Estimates from a network trained on simulations for possibly hypothetical materials

ML-DFT-r2SCAN gives the (310) facet of AuScLaN₃ (Cc) a surface formation energy of 1.12 J/m².